Machine-learning estimates, not calculations

At the ML-estimated r2SCAN+rVV10 level, P-3m1 SrMg2Sb2(0001) on P63/mmc SrIn2P2(0001) shows a work of separation of 1.02 J/m².